formula & functional & remark & interface separation energy [J m⁻²] \\
\hline
HfTe2 (0001) [P-3m1]/Ag2CdGeSe4 (001) [I-42m] interface & ML-r2SCAN+rVV10 & this method failed a lab check & 0.3 \\
MgSiN2 (010) [Pna21]/InSe (0001) [P-6m2] interface & ML-r2SCAN+rVV10 & this method failed a lab check & 0.3 \\
P63/mmc Zr(0001) on Fm-3m PbF2(111), fit 2 & ML-r2SCAN+rVV10 & this method failed a lab check & 2.3 \\
C2221 Y3TaO7(110) on F-43m AlP(110) & ML-r2SCAN+rVV10 & this method failed a lab check & 1.5 \\
Fm-3m Pt(111) on Pm-3m LiTl(100), fit 4 & ML-r2SCAN+rVV10 & this method failed a lab check & 3.0 \\
Pd5B2 (100) [C2/c]/ZrN (100) [Fm-3m] interface & ML-r2SCAN+rVV10 & this method failed a lab check & 2.6 \\
Ru (0001) [P63/mmc]/Ca2Al2O5 (010) [Ima2] interface & ML-r2SCAN+rVV10 & this method failed a lab check & 1.5 \\
Pnma GeSe(100) on Fd-3m Ge(100) & ML-r2SCAN+rVV10 & this method failed a lab check & 0.8 \\